Learned estimates of DFT results for known or invented materials (not calculations).

an ML model of a learned potential run on Ti0.46Si0.43Ta0.11OxNy glass (N/(N+O) = 0.34) finished: mass density (ρ) = 4.1 g cm⁻³